a bilayer of HfTe2 was studied in ML-r²SCAN+rVV10 (remark: this method failed a lab check), where its work of adhesion (Wad) equals 0.310 J/m².

a bilayer of Ti5P2Te4 was studied in ML-r²SCAN+rVV10 (remark: this method failed a lab check), where its work of adhesion (Wad) equals 0.379 J/m².